Machine-learning estimates for known or invented materials (not calculations).

With ML-r2SCAN, we obtain for the As2TeZn2 (010) surface in Pnma, #62 a surface energy of 0.38 J/m2.

With ML-r2SCAN, we obtain for the Cs4O5W (10-1) surface in P-1, #2 a surface energy of 0.18 J/m2.

Calculations on the AlGa2Sc (112) surface in I4/mmm, #139 with ML-r²SCAN+rVV10 yield a surface energy of 1.27 J/m2.

With ML-r2SCAN, we obtain for the Fe3Ge4In4Nb4Ti3 (001) surface in Amm2, #38 a surface energy of 1.32 J/m2.